ML-r2SCAN with HSE06 band edges gives a Cr-on-In substitution (Cr(In)) in InF₃ (R3̄c) (in the growth environment that most promotes this defect) (remark: further charges may be stable) a formation energy ΔE_f with the Fermi level at the center of the bandgap of -0.26 eV. ML-r2SCAN+rVV10 with HSE06 band edges gives I on Se's site in Bi2Se3 (R-3m) (in the growth that favours it most) (remark: further charges may be stable) a formation energy ΔE_f with the Fermi level at the center of the bandgap of 0.48 eV. ML-r2SCAN with HSE06 band edges predicts that a N-on-Se substitution (N(Se)) in RhSbSe (P2₁3) (in the growth environment that most promotes this defect) (remark: further charges may be stable) has a formation energy ΔE_f with the Fermi level at the center of the bandgap of 3.83 eV. ML-r2SCAN with HSE06 band edges predicts that interstitial Co in CN (F-43m) (in the growth that favours it most) (remark: further charges may be stable) has a formation energy ΔE_f with the Fermi level at the center of the bandgap of 7.20 eV. ML-r2SCAN with HSE06 band edges predicts that a Zr-on-Nb substitution (Zr(Nb)) in double perovskite Sr₂InNbO₆ (P2₁/c) (in the growth environment that most promotes this defect) (remark: further charges may be stable) has a formation energy ΔE_f with the Fermi level at the center of the bandgap of -0.66 eV. ML-r2SCAN with HSE06 band edges gives Te vacancy in CdTe (P63mc) (in the growth that favours it most) (remark: further charges may be stable) a formation energy ΔE_f with the Fermi level at the center of the bandgap of 1.67 eV. ML-r2SCAN with HSE06 band edges gives the La vacancy (V(La)) in Cu₇Zr(LaO₃)₆ (R3̄) (in the growth environment that most promotes this defect) (remark: further charges may be stable) a formation energy ΔE_f with the Fermi level at the center of the bandgap of 1.95 eV. ML-r2SCAN with HSE06 band edges gives the O vacancy (V(O)) in ThP₂O₇ (P2₁) (in the growth environment that most promotes this defect) (remark: further charges may be stable) a formation energy ΔE_f with the Fermi level at the center of the bandgap of 1.27 eV. ML-r2SCAN+rVV10 with HSE06 band edges gives Zn on In's site in InAl2Sb3 (Cc) (in the growth that favours it most) (remark: further charges may be stable) a formation energy ΔE_f with the Fermi level at the center of the bandgap of -0.21 eV. ML-r2SCAN with HSE06 band edges gives Ba on Pb's site in Ba9ZrTi2Zn2PbS18 (P21) (in the growth that favours it most) (remark: further charges may be stable) a formation energy ΔE_f with the Fermi level at the center of the bandgap of 0.20 eV. an ML model of the study of a defect (r2SCAN+rVV10, against HSE06's band edges) gives a F interstitial defect (Fᵢ) in N₆S₅ (C2/c) (remark: further charges may be stable) a ΔE_f of the defect at midgap under optimal growth conditions for its formation of 0.69 eV. ML-r2SCAN+rVV10 with HSE06 band edges gives antisite Cd on the Si sublattice (Cd(Si)) in Cd₂InGa₂Cu₄Si₂Te₁₁ (P1̄) (in the growth environment that most promotes this defect) (remark: further charges may be stable) a formation energy ΔE_f with the Fermi level at the center of the bandgap of 0.75 eV. ML-r2SCAN with HSE06 band edges gives a Cl-on-O substitution (Cl(O)) in Ba₂PbO₄ (I4/mmm) (in the growth environment that most promotes this defect) (remark: further charges may be stable) a formation energy ΔE_f with the Fermi level at the center of the bandgap of 1.11 eV. ML-r2SCAN with HSE06 band edges predicts that a Si-on-Cd substitution (Si(Cd)) in Cu₂CdSnSe₃S (Cm) (in the growth environment that most promotes this defect) (remark: further charges may be stable) has a formation energy ΔE_f with the Fermi level at the center of the bandgap of 1.20 eV. ML-r2SCAN+rVV10 with HSE06 band edges gives a Cu-on-Mg substitution (Cu(Mg)) in MgCd₂ZnTe₄ (I4̄) (in the growth environment that most promotes this defect) (remark: further charges may be stable) a formation energy ΔE_f with the Fermi level at the center of the bandgap of 0.21 eV. ML-r2SCAN with HSE06 band edges gives a F-on-O substitution (F(O)) in Hg₂MgWO₆ (P2₁/c) (in the growth environment that most promotes this defect) (remark: further charges may be stable) a formation energy ΔE_f with the Fermi level at the center of the bandgap of -0.31 eV.